Rough figures, taken from calculations and perturbed at random.

Evaluating the solute-vacancy binding energy (positive if they attract) for vacancy-mediated titanium diffusion on the gold sublattice in fcc gold with approximate r2SCAN gives 0.09 eV.
For vacancy-mediated zirconium diffusion on the rhodium sublattice in fcc rhodium, we find the approximate r2SCAN solute-vacancy binding energy (positive if they attract) to be 0.2 eV.
Property: solute-vacancy binding energy (positive if they attract); system: vacancy-mediated zirconium diffusion on the molybdenum sublattice in bcc molybdenum; approximate r2SCAN value: about 0.2 eV.
If approximate r2SCAN is used for vacancy-mediated cobalt diffusion on the niobium sublattice in bcc niobium, the resulting solute-vacancy binding energy (positive if they attract) is 0.35 eV.
With the approximate r2SCAN functional, the solute-vacancy binding energy (positive if they attract) for vacancy-mediated zinc diffusion on the ruthenium sublattice in hcp ruthenium works out to 0.31 eV.
The solute-vacancy binding energy (positive if they attract) that approximate r2SCAN assigns to Ga migration by the vacancy mechanism in Au (Fm-3m, fcc, on Au's site, paired with a vacancy of Au) is about 0.17 eV.
The approximate r2SCAN number for the solute-vacancy binding energy (positive if they attract) of vacancy-mediated aluminum diffusion on the ruthenium sublattice in hcp ruthenium is about 0.3 eV.
For vacancy-mediated tungsten diffusion on the titanium sublattice in hcp titanium, the approximate r2SCAN solute-vacancy binding energy (positive if they attract) is about 0.15 eV.
The approximate r2SCAN result for the solute-vacancy binding energy (positive if they attract) of vacancy-mediated zinc diffusion on the nickel sublattice in fcc nickel is 0.02 eV.
Here the solute-vacancy binding energy (positive if they attract) for vacancy-mediated cobalt diffusion on the titanium sublattice in hcp titanium (remark: The search reached its limit of time before it had tried every likely hop, so a lower path is likelier than usual) is given by approximate r2SCAN as 0.33 eV.
The entry for vacancy-mediated palladium diffusion on the molybdenum sublattice in bcc molybdenum records the approximate r2SCAN solute-vacancy binding energy (positive if they attract) as about 0.5 eV.
Our approximate r2SCAN estimate of the solute-vacancy binding energy (positive if they attract) for vacancy-mediated platinum diffusion on the rhodium sublattice in fcc rhodium is about 0.12 eV.
Approximate r2SCAN solute-vacancy binding energy (positive if they attract) for vacancy-mediated rhenium diffusion on the silver sublattice in fcc silver (remark: The lowest form has the vacancy as far from the guest as the definition allows, so they may repel, and be kept together only by the definition): 0.06 eV.
The solute-vacancy binding energy (positive if they attract) that approximate r2SCAN assigns to W migration by the vacancy mechanism in Al (Fm-3m, fcc, on Al's site, paired with a vacancy of Al) is 0.13 eV.
The approximate r2SCAN number for the solute-vacancy binding energy (positive if they attract) of Au migration by the vacancy mechanism in Ni (Fm-3m, fcc, on Ni's site, paired with a vacancy of Ni) is 0.30 eV.
Using approximate r2SCAN, we find that the solute-vacancy binding energy (positive if they attract) for vacancy-mediated tantalum diffusion on the molybdenum sublattice in bcc molybdenum is about 0.0 eV.
The approximate r2SCAN data give the solute-vacancy binding energy (positive if they attract) for vacancy-mediated chromium diffusion on the tungsten sublattice in bcc tungsten (remark: The final single points moved r2SCAN's barrier by +0.25 eV, so it depends on the k-points, or on which electronic state a run finds) as about -0.01 eV.
